Surrogate-model predictions

[estimated r2SCAN+rVV10] cubic CuAu₃(111) on cubic YAg(110): work of separation = 2.86 J/m2
[estimated r2SCAN+rVV10] cubic Fe₃Si(100) on hexagonal WC(10-10): work of separation = 6.02 J/m2
[estimated r2SCAN+rVV10] tetragonal NbRu(110) on orthorhombic Ni₃B(010): work of separation = 5.24 J/m2
[estimated r2SCAN+rVV10] cubic HoTl(110) on orthorhombic Y₃Ge₅(001): work of separation = 1.84 J/m2
[estimated r2SCAN+rVV10] cubic CuAu₃(100) on tetragonal Pt₂Si(101): work of separation = 2.72 J/m2
[estimated r2SCAN+rVV10] cubic Cu(100) on orthorhombic Zr₂Se(100): work of separation = 2.1 J/m2
[estimated r2SCAN+rVV10] rhombohedral Ti₅Al₂C₃(0001) on hexagonal Ti(10-11): work of separation = 4.24 J/m2
[estimated r2SCAN+rVV10] Fm-3m Th(111) on P-6m2 NbN(10-12): work of separation = 4.05 J/m2
[estimated r2SCAN+rVV10] orthorhombic YSi(010) on monoclinic As₂Te₃(001) (remark: this method failed a lab check: work of separation): work of separation = 1.92 J/m2
[estimated r2SCAN+rVV10] hexagonal CaAgP(10-10) on tetragonal AuI(001): work of separation = 0.55 J/m2
[estimated r2SCAN+rVV10] hexagonal Ti₃Al(10-10) on hexagonal Ti₂AlN(10-10): work of separation = 2.95 J/m2
[estimated r2SCAN+rVV10] tetragonal V₃B₂(100) on hexagonal MgB₂(10-11): work of separation = 4.16 J/m2
[estimated r2SCAN+rVV10] I41/amd Mo2N(101) on C2/m Lu2Si2O7(010) (remark: this method failed a lab check: work of separation): work of separation = 1.93 J/m2
[estimated r2SCAN+rVV10] tetragonal W₂B(101) on trigonal GeO₂(10-10) (remark: this method failed a lab check: work of separation): work of separation = 3.36 J/m2
[estimated r2SCAN+rVV10] cubic Ag(100) on orthorhombic LaAsTe(100) (remark: this method failed a lab check: work of separation): work of separation = 0.81 J/m2
[estimated r2SCAN+rVV10] tetragonal Sn(110) on orthorhombic Cr₃C(011): work of separation = 2.99 J/m2